BeInAlSe4 (I-4) | ML-r2SCAN+rVV10 | electron effective mass: 0.253 m_0
Mg9Nb2Ge4O21 (R3m) | ML-r2SCAN+rVV10 | electron effective mass: 3.0 m_0
NaTaOCl4 (C2) | ML-r2SCAN+rVV10 | electron effective mass: 1.98 m_0
TlLa(CO3)2 (C2/c) | ML-DFT-r2SCAN | electron effective mass: 2.75 m_0
BiAs2PSe6 (C2/m) | ML-r2SCAN+rVV10, without spin-orbit coupling, over all directions | electron effective mass: 0.234 m_0
C12H14BrNiN2 (P-1) | ML-r2SCAN+rVV10 | electron effective mass: 13.4 m_0
O26H34N4 (P-1) | ML-r2SCAN+rVV10 | electron effective mass: 19.6 m_0
LaZnAgSb4S8 (P3m1) | ML-DFT-r2SCAN | electron effective mass: 0.41 m_0
Cs2NaBiBr6 (Fm-3m) | ML-r2SCAN+rVV10 | electron effective mass: 0.54 m_0
Li3Mg2Zn2NbS8 (P-4) | ML-DFT-r2SCAN | electron effective mass: 1.74 m_0
tellurium disulfide (TeS2) (P1) | ML-r2SCAN+rVV10 | electron effective mass: 0.64 m_0
P2O2S (Pnma), carriers: electrons | ML-HSE06 with spin-orbit coupling where it matters | electron effective mass: 0.88 m_0
Ga6Si2OF24 (Cc) | ML-r2SCAN+U | electron effective mass: 0.61 m_0
Cs6Ti2O3F11 (Cm) | ML-DFT-r2SCAN | electron effective mass: 39 m_0
KGe4O3SF9 (P-3) | ML-r2SCAN+rVV10 | electron effective mass: 0.71 m_0
P2H15C17BrO3 (P312) | ML-r2SCAN+rVV10 | electron effective mass: 5.4 m_0